formula	symmetry	functional	formation energy [eV/atom]
Hf$_{5}$S$_{5}$Zn$_{2}$	P$\bar{6}$2m	ML-DFT (r2SCAN)	-1.24